Machine-learning estimates, not calculations

Crystal; Method; Remark; W_sep [J/m²]
film of Sb2AsS2(20-1) on GaP(110); estimated r²SCAN+rVV10; -; 0.4
film of PtGe2(110) on Bi2OS2(001); estimated r²SCAN+rVV10; this method failed a lab check: work of separation; 0.4
film of Cr(100) on Bi2O3(010); estimated r²SCAN+rVV10; this method failed a lab check: work of separation; 1.3
Pd(001) deposited on Zr-terminated ZrB2(0001) (aluminium diboride structure); estimated r²SCAN+rVV10; this method has passed no lab check, and failed one on pairs that react; 5.7
film of TiAl3(101) on K2Pt(111); estimated r²SCAN+rVV10; this method failed a lab check: work of separation; 1.9
film of Fe3Si(100) on ScPt3(111); estimated r²SCAN+rVV10; -; 3.9
film of Cu3Al(100) on RuSb2(010); estimated r²SCAN+rVV10; this method failed a lab check: work of separation; 1.8
film of Rb2TeCl6(100) on Ba2ZnSb2(010); estimated r²SCAN+rVV10; -; 0.3
film of Sn(101) on RbErO2(10-14); estimated r²SCAN+rVV10; this method failed a lab check: work of separation; 0.7
I4/mmm Ba4As2O(101) on I-42d CuBS2(103); estimated r²SCAN+rVV10; -; 1.3
film of TiIr3(111) on Pt(100); estimated r²SCAN+rVV10; -; 4.9
CuPd(110) deposited on TaN-terminated Ta2N(11−21) (ε-Fe2N structure); estimated r²SCAN+rVV10; this method has passed no lab check, and failed one on pairs that react; 3.9
Pnma PdSi(011) on P3121 B2O3(01-11); estimated r²SCAN+rVV10; this method failed a lab check: work of separation; 0.4
film of hexagonal Co(10-10) on Rh(110); estimated r²SCAN+rVV10; -; 3.9
film of NiSi2(111) on Al5C3N(0001); estimated r²SCAN+rVV10; this method failed a lab check: work of separation; 1
film of Y2C(0001) on Cu2HgGeS4(110); estimated r²SCAN+rVV10; this method failed a lab check: work of separation; 3.2